Surrogate-model predictions for real and hypothetical materials

At the ML-r²SCAN level, tetragonal CoMnCr6 in No. 123 shows an imaginary part of the interband dielectric function at 0.75 eV of 25.4.

According to ML-r2SCAN+U, triclinic CaNiO4 in No. 2 (evaluated at temperature T = 300 K) has an ω at 90% κ_ph accumulation of 212 cm⁻¹.

According to ML-r2SCAN shifted to the HSE06 gap + spin-orbit coupling, monoclinic ScAs2I2 in No. 12 has an absorption coefficient at 589 nm from direct transitions of 13.1 per μm.

According to ML-r²SCAN, monoclinic Hf2Sr6Ge3O16 in No. 14 (evaluated at temperature T = 300 K) has a LTC along the c-axis of 1.72 W m⁻¹ K⁻¹.